Estimated by a model fitted to DFT

1. cubic Y2O3 in Ia-3, Ca on Y's site next to interstitial vanadium (V, which isn't a vacancy): surrogate hybrid DFT (HSE06) (remark: shallow levels aren't counted) (+1/0) defect level below the bottom of the conduction band 1.93 eV
2. monoclinic ZrO2, Ge-Cr pair (Ge(Zr)–Cr(i)): estimated hybrid DFT (HSE06) binding energy (positive = bound) for Fermi level in the middle of the gap 0.78 eV
3. α-GaN, As-S pair (As(Ga)–S(N)): estimated hybrid DFT (HSE06) binding energy (positive = bound) for Fermi level at the conduction band minimum 0.57 eV
4. alpha-quartz SiO2, Na-P pair (Na(Si)–P(Si)): ML-estimated hybrid DFT (HSE06) (remark: shallow levels aren't counted) (0/−1) defect level above the top of the valence band 2.58 eV